Estimated by a model fitted to DFT

a B3 beryllium telluride (110)/double perovskite tricalcium tungstate (001) stack was studied in ML-estimated r2SCAN+rVV10, where its work of separation equals 1.35 J/m². a rhombohedral La2GeI2(0001)/monoclinic arsenic trisulfide (010) stack was studied in ML-estimated r2SCAN+rVV10, where its work of separation equals 0.19 J/m². Pm-3m FeNi3(100) on Pnma SrHfO3(010) was studied in ML-estimated r2SCAN+rVV10 (remark: this method failed a lab check: work of separation), where its work of separation equals 1.7 J/m². a hexagonal SrPd5(10-10)/B35 CoSn(10-10) stack was studied in ML-estimated r2SCAN+rVV10, where its work of separation equals 3.58 J/m². a tetragonal titanium diantimonide (110)/tetragonal yttrium phosphate (110) stack was studied in ML-estimated r2SCAN+rVV10 (remark: this method failed a lab check: work of separation), where its work of separation equals 1.2 J/m². Within ML-estimated r2SCAN+rVV10, a face-centered cubic silver(110)/tetragonal pentaniobium trisilicide (110) stack is found to have a work of separation of 2.74 J/m². a cubic germanium telluride (100)/tetragonal magnesium fluoride (100) stack was studied in ML-estimated r2SCAN+rVV10, where its work of separation equals 0.23 J/m². a tetragonal Zr2Ni(101)/tetragonal Cu2HgGeS4(110) stack was studied in ML-estimated r2SCAN+rVV10 (remark: this method failed a lab check: work of separation), where its work of separation equals 3.09 J/m².